Estimated by a model fitted to DFT

At the surrogate r²SCAN+rVV10 level, a film of hexagonal Ru (10-10) on NaCl-type LiH (100) (remark: this method failed a lab check: work of separation) shows a work of separation of 2.01 J/m².

According to surrogate r²SCAN+rVV10, Fm-3m KF(100) on P-4m2 Ga2AsP(100) [zincblende (110)] has a work of separation of 0.41 J/m².